{"formula": "bilayer HfNCl", "xc": "ML-r²SCAN+rVV10", "remark": "this method failed a lab check", "work of separation W_sep [J m⁻²]": 0.25}